# Neural-network predictions for known or invented materials (not simulated directly)

When amorphous SixTi1−xO2 (x = 0.7) in contact with InP is calculated with ML-r²SCAN with hybrid band edges (remark: a learned potential made the glass; this method failed a lab check), the conduction band offset of Si0.7Ti0.3O2 with respect to InP is 2.60 eV.
We ran ML-r²SCAN with hybrid band edges on amorphous Sc0.8Sr0.2O1.02N0.25 in contact with InP (remark: a learned potential made the glass; this method failed a lab check) and found that its conduction band offset of Sc0.8Sr0.2O1.02N0.25 with respect to InP is 2.22 eV.
We ran ML-r²SCAN with hybrid band edges on amorphous TiO1.22N0.52 in contact with InAlAs2 (remark: a learned potential made the glass; this method failed a lab check) and found that its conduction band offset of Ti1O1.22N0.52 with respect to InAlAs2 is 0.13 eV.
When amorphous Sc0.8Ga0.2O1.5 in contact with 4H-SiC is calculated with ML-r²SCAN with hybrid band edges (remark: a learned potential made the glass; this method failed a lab check), the conduction band offset of Sc0.8Ga0.2O1.5 with respect to 4H-SiC is 0.49 eV.
When amorphous Sc0.6Nd0.4O1.5 in contact with 1L MoSe2 is calculated with ML-r²SCAN with hybrid band edges (remark: a learned potential made the glass; this method failed a lab check; 4f levels left out), the conduction band offset of Sc0.6Nd0.4O1.5 with respect to MoSe2 is 3.00 eV.
We ran ML-r²SCAN with hybrid band edges on amorphous MgO0.61N0.26 in contact with GaN (remark: a learned potential made the glass; this method failed a lab check) and found that its conduction band offset of Mg1O0.61N0.26 with respect to GaN is -0.05 eV.
We ran ML-r²SCAN with hybrid band edges on amorphous Nb0.9Hf0.1Se2.45 in contact with InSb (remark: a learned potential made the glass; this method failed a lab check) and found that its conduction band offset of Nb0.9Hf0.1Se2.45 with respect to InSb is 1.83 eV.
When amorphous Ga0.7Nb0.3S1.8 in contact with GaN is calculated with ML-r²SCAN with hybrid band edges (remark: a learned potential made the glass; this method failed a lab check), the conduction band offset of Ga0.7Nb0.3S1.8 with respect to GaN is 1.02 eV.
When amorphous LaScO3 in contact with 1L WS2 is calculated with ML-r²SCAN with hybrid band edges (remark: a learned potential made the glass; this method failed a lab check), the conduction band offset of LaScO3 with respect to WS2 is 3.26 eV.
We ran ML-r²SCAN with hybrid band edges on amorphous Zr0.6Ga0.4O1.8 on Ge (remark: a learned potential made the glass; this method failed a lab check) and found that its conduction band offset of Zr0.6Ga0.4O1.8 with respect to Ge is 1.98 eV.
We ran ML-r²SCAN with hybrid band edges on amorphous Nb0.8Ta0.2O2.5 on 4H-SiC (remark: a learned potential made the glass; this method failed a lab check) and found that its conduction band offset of Nb0.8Ta0.2O2.5 with respect to 4H-SiC is -0.13 eV.
When amorphous Al2Si2O7 in contact with 1L WSe2 is calculated with ML-r²SCAN with hybrid band edges (remark: a learned potential made the glass; this method failed a lab check), the conduction band offset of Al2Si2O7 with respect to WSe2 is 1.73 eV.